Surrogate-model predictions

| Formula | Space group | Case | Method | Result |
|---|---|---|---|---|
| 4H-SiC | P63mc | O on C's site next to Se on Si's site | ML-predicted HSE06 | E_b for O_C (q = +1) + Se_Si (q = +1) ⇌ (O_C–Se_Si) (q = +2) (isolated defects minus complex) 2.27 eV |
| monoclinic HfO2 | No. 14 | interstitial Mn complexed with a Re atom occupying a Hf lattice site (Mn_i–Re_Hf) | surrogate HSE06 | E_b for Re_Hf (q = +2) + Mn_i (q = +3) ⇌ (Re_Hf–Mn_i) (q = +5) (isolated defects minus complex) -0.99 eV |